Rough figures, taken from calculations and perturbed at random

Calculations on a nearest-neighbor pair of a vacant Hf site and F on the O site in ferroelectric orthorhombic HfO2 with approximate HSE06 (remark: the host may rearrange around F_O–v_Hf(0); F_O–v_Hf can rearrange into a lower defect) yield a transition level for 0/-1 relative to the VBM of 1.42 eV.
With approximate HSE06, we obtain for Ti on Hf's site next to interstitial H in HfZrO4 (space group Pc) (an ordered alloy) a transition level for +2/+1 relative to the VBM of 0.37 eV.
With approximate HSE06, we obtain for B on Ga's site next to B on Ga's site in alpha-GaN a ε(+1/0) referenced to the valence band edge of 0.86 eV.
With approximate HSE06, we obtain for the Hf_Si-P_Si pair in alpha-quartz SiO2 (space group P3221) a reaction energy gain for Hf_Si(0) + P_Si(+1) → Hf_Si–P_Si(+1) of 0.46 eV.
With approximate HSE06, we obtain for a nearest-neighbor pair of W in place of one In atom and Sn replacing an In atom in c-In2O3 a transition level above valence band (+4/+3) of 2.48 eV.
With approximate HSE06, we obtain for the Ge_La substitutional defect adjacent to F occupying one O site in hexagonal La2O3 a binding energy for F_O(+1) + Ge_La(-1) → F_O–Ge_La(0) of 0.44 eV.
Calculations on the Ti-on-Al substitution directly beside the Ga_Al substitutional defect in α-Al2O3 (space group R-3c) with approximate HSE06 yield a transition level above valence band (+1/0) of 3.69 eV.
Calculations on the Si_Sc-V_Sc pair in bixbyite Sc2O3 with approximate HSE06 (remark: the host may rearrange around Si_Sc–v_Sc(+2); the host may rearrange around v_Sc(+1)) yield an energy lowering upon pairing, Si_Sc(+1) + v_Sc(+1) → Si_Sc–v_Sc(+2) of 1.3 eV.
Calculations on the first-neighbour pair formed by a single F interstitial and the Cl-on-C substitution in 4H-SiC (space group P63mc) with approximate HSE06 yield a binding energy (positive if they attract) (Cl_C(+2) + F_i(-1) → Cl_C–F_i(+1)) of 1.8 eV.
With approximate HSE06, we obtain for the F_O-F_O complex in rutile SnO2 (space group P42/mnm) a binding energy (positive if they attract) (Fermi level at the valence band's top) of -0.04 eV.
Calculations on mobile interstitial Cl in the +1 charge state in litharge-type SnO with approximate r2SCAN yield a migration barrier (within the (0 0 1) plane) of 0.82 eV.
Calculations on a single Sn atom replacing In adjacent to one O atom in an interstitial position in crystalline InGaZnO4, with Ga and Zn ordered in rows with approximate HSE06 (remark: Sn_In–O_i(-1) is lower with its parts further apart) yield a +1/-1 ionization level above the VBM of 2.79 eV.